{"compound": "amorphous P69Hf31 oxynitride with 35% N", "method": "ML-r2SCAN", "remark": "a learned potential made the glass", "static dielectric constant": 9}
{"compound": "S-As-Ge-Ga glass (25 at.% As, 14 at.% Ge and 8 at.% Ga, balance S)", "method": "an ML model of a learned potential", "density [g/cm³]": 3.2}
{"compound": "Sr(001) coating on MoN-terminated δ-MoN-structured MoN(11−20)", "method": "ML-r²SCAN+rVV10", "remark": "this method failed a lab check", "work of separation [J/m²]": 2.0}
{"compound": "Ba3Sr2Au2", "space_group": "C2/m, #12", "method": "ML-r2SCAN", "predicted band gap [eV]": 0.0}